Approximate values from a learned model:

We ran ML-r2SCAN on UAuBi in P63/mmc and found that its resistivity times mean free path along worst axis is 147 ×10⁻¹⁶ Ω m².
When the (10-1) surface of CaTa2O6 in P21/c is calculated with ML-r2SCAN, the estimated gap at face is 3.63 eV.
When SrMgPt₂Al in I-4m2 is calculated with ML-r2SCAN, the elastic constant (C33) is 132 GPa.
When Ba₃MnSn₃Ge₇Rh₅ in P-6m2 is calculated with ML-r2SCAN, the interband ε2 (1 eV) is 33.2.